Surrogate-model predictions

Calculations on a film of B2 TiRe(110) on orthorhombic Pt$_2$Ge$_3$(100) with surrogate r2SCAN+rVV10 yield a work of separation of 3.75 J/m².
Calculations on Fm-3m Ir(111) on Cmcm CaTi2O4(021) with surrogate r2SCAN+rVV10 yield a work of separation of 3.92 J/m².